Estimated by a model fitted to DFT

* baddeleyite-type HfO₂, pair made of a Cu interstitial and a Ni interstitial (Cuᵢ–Niᵢ): ML-predicted HSE complex binding energy (Cuᵢ•• + Niᵢ••• → (Cuᵢ–Niᵢ)•••••, > 0 is attractive) -1.12 eV
* alpha-quartz SiO2 in P3221, Sr on Si's site next to interstitial Na: ML-predicted HSE complex binding energy (p-type limit, E_F = E_v, > 0 is attractive) -0.36 eV
* AlN, pair made of a S atom occupying a N lattice site and a Cr interstitial (S_N–Crᵢ): ML-estimated HSE (remark: shallow levels aren't counted) (+/2+) level relative to the valence band maximum 2.99 eV
* HfSiO₄ in I4₁/amd, no. 141, pair made of a C atom occupying an O lattice site and the O vacancy (CO–VO): ML-predicted HSE (remark: shallow levels aren't counted) (4−/2−) level relative to the valence band maximum 7.02 eV
* C in Fd-3m, Te on C's site next to interstitial F: estimated HSE (remark: shallow levels aren't counted) (−/0) level relative to the valence band maximum 4.27 eV
* monoclinic ZrO2 in P21/c, Cu on Zr's site next to Sn on Zr's site: estimated HSE complex binding energy (Fermi level at the host's own trapped hole's level, > 0 is attractive) 0.22 eV
* 4H-SiC, pair made of a B atom occupying a C lattice site and a Ni atom occupying a C lattice site (BC–NiC): estimated HSE (remark: shallow levels aren't counted) (0/+) level relative to the valence band maximum 1.14 eV
* hexagonal BN, Co diffusing interstitially, singly positive: ML-predicted r²SCAN migration barrier 0.26 eV
* rhombohedral LaAlO₃, Mo diffusing interstitially, net charge 0: ML-estimated r²SCAN migration barrier 1.57 eV
* θ-Al₂O₃ in C2/m, no. 12, pair made of a B atom occupying an Al lattice site and a S atom occupying an O lattice site (BAl–SO): ML-HSE (remark: shallow levels aren't counted) (2+/3+) level's depth below the conduction band minimum 6.19 eV
* bixbyite In₂O₃ in Ia-3, no. 206, pair made of a Ge atom occupying an In lattice site and a S atom occupying an O lattice site (GeIn–SO): ML-estimated HSE complex binding energy (Ge_In• + S_O•••• → (Ge_In–S_O)•••••, > 0 is attractive) -0.56 eV
* ordered Hf₀.₅Zr₀.₅O₂ in Pc, no. 7, pair made of a S atom occupying an O lattice site and a Na interstitial (S_O–Naᵢ), ordered alloy phase: ML-HSE complex binding energy (S_O× + Naᵢ• → (S_O–Naᵢ)•, > 0 is attractive) 0.14 eV
* bulk 2H-WSe₂, Ni diffusing interstitially, singly positive: ML-predicted r²SCAN migration barrier 0.86 eV
* wurtzite ZnO in P63mc, Re on Zn's site next to a vacancy of Zn: ML-predicted HSE complex binding energy (p-type limit, E_F = E_v, > 0 is attractive) 0.93 eV
* diamond-cubic Ge in Fd-3m, Ga on Ge's site next to Sb on Ge's site: ML-estimated HSE complex binding energy (Ga_Ge′ + Sb_Ge• → (Ga_Ge–Sb_Ge)×, > 0 is attractive) 0.44 eV
* Cu, diffusion of Cu-site Na via Cu vacancies: estimated r²SCAN migration barrier 0.95 eV
* hexagonal La₂O₃, pair made of an In atom occupying a La lattice site and a Cu interstitial (In_La–Cuᵢ): estimated HSE complex binding energy (In_La× + Cuᵢ• → (In_La–Cuᵢ)•, > 0 is attractive) 0.47 eV
* hexagonal GeO₂, germanium divacancy (VGe–VGe): ML-HSE (remark: shallow levels aren't counted) (2−/−) level relative to the valence band maximum 3.48 eV
* cuprite Cu₂O, Sb diffusing interstitially, triply positive: ML-HSE migration barrier 1.09 eV
* cassiterite (SnO₂), pair made of a Ga atom occupying a Sn lattice site and a Si atom occupying a Sn lattice site (GaSn–SiSn): ML-HSE complex binding energy (Ga_Sn′ + Si_Sn× → (Ga_Sn–Si_Sn)′, > 0 is attractive) 0.12 eV
* zinc-blende AlAs in F-43m, Li on Al's site next to interstitial F: ML-HSE (remark: shallow levels aren't counted) (3−/−) level relative to the valence band maximum 1.53 eV
* InP, pair made of a La atom occupying an In lattice site and a Cl interstitial (La_In–Clᵢ): ML-predicted HSE (remark: shallow levels aren't counted) (−/+) level relative to the valence band maximum 0.85 eV
* GaN, Ag diffusing interstitially, singly positive: ML-HSE migration barrier 0.88 eV
* ZnS in F-43m, vanadium migration by the interstitial mechanism, zinc-blende, charge +3: estimated r²SCAN migration barrier 1.3 eV